Estimated by a model fitted to DFT

We ran ML-predicted r2SCAN+rVV10 on Im-3m Ta(111) on R-3m Ti5Al2C3(0001) and found that its work of separation is 3.89 J/m².
When Zr₃Si(100)/Ir(100) is calculated with ML-predicted r2SCAN+rVV10, the work of separation is 5.69 J/m².
When Ni(111)/TlAlF₄(001) is calculated with ML-predicted r2SCAN+rVV10 (remark: this method failed a lab check: work of separation), the work of separation is 0.61 J/m².
When Ta₂N(10-10)/InGaN₂(010) [wurtzite (10-10)] is calculated with ML-predicted r2SCAN+rVV10 (remark: this method failed a lab check: work of separation), the work of separation is 3.14 J/m².
We ran ML-predicted r2SCAN+rVV10 on Co(0001)/CuAl2-structured Ta₂Si(112) (remark: this method has passed no lab check, and failed one on pairs that react) and found that its work of separation is 4.44 J/m².
We ran ML-predicted r2SCAN+rVV10 on Bi₄Se₃(0001)/Nb₃Au(111) and found that its work of separation is 2.76 J/m².
We ran ML-predicted r2SCAN+rVV10 on Cu(001) on PtSi(210) (MnP structure) (remark: this method has passed no lab check, and failed one on pairs that react) and found that its work of separation is 2.65 J/m².
When Cr₂AlC(0001)/TaC(100) is calculated with ML-predicted r2SCAN+rVV10, the work of separation is 3.87 J/m².
We ran ML-predicted r2SCAN+rVV10 on K(110) on VN(110) (rock salt structure) (remark: this method has passed no lab check, and failed one on pairs that react) and found that its work of separation is 1.12 J/m².
We ran ML-predicted r2SCAN+rVV10 on Ir₃Si₄(100)/NbIr(100) and found that its work of separation is 5.09 J/m².
When Ce(001)/rhombohedral perovskite-structured LaAlO₃(11−20) is calculated with ML-predicted r2SCAN+rVV10 (remark: this method failed a lab check: a work of adhesion's change between two substrates), the work of separation is 2.06 J/m².
When Al(100)/PdSe₂(001) is calculated with ML-predicted r2SCAN+rVV10 (remark: this method failed a lab check: work of separation), the work of separation is 0.99 J/m².